Estimates, from a fitted model

# ML-estimated energy gap [electron volts]; ML-estimated Debye characteristic temperature [kelvins]; ML-estimated highest phonon frequency [cm⁻¹]; ML-estimated electronic dielectric constant
C₂NClO₂, 5.26, 200, 2300, 2.55
Na₃As₀.₉Sb₀.₁, 1.02, 290, 210, 7.1
Al₀.₀₃Ga₀.₉₇Cl₃, 5.65, 150, 450, 2.71
Cs₀.₈Rb₀.₂CeCdSe₃ (Cmcm, orthorhombic), 2.36, 160, 220, 4.52
Br₅Eu₂H₂Pr, 2.28, 180, 560, 3.82
TbBe6Si3Sn3As13, 1.08, 360, 550, 11.2
Ag2PtS2O8F2, 2.62, 210, 1200, 3.20
Zn0.55O0.7Ga0.45P0.3, 2.49, 410, 620, 5.1
La₂Na₀.₅₁Ni₀.₄₉O₄, 2.65, 380, 660, 4.54
K4Ti3Se14, 1.46, 180, 340, 6.6
FeTe₀.₀₂Ir₀.₉₈O₃, 1.12, 430, 670, 8.7
KScSe₂ (R3̄m, rhombohedral), 2.46, 280, 270, 5.7
Ge₀.₄Si₀.₆O₂, 7.09, 480, 1100, 2.57
CsPb0.1Sn0.9I3, 1.27, 120, 98, 7.1
ScTaNO₂, 1.27, 480, 770, 7.0
F₂O₅Sn₃W, 2.86, 210, 930, 4.52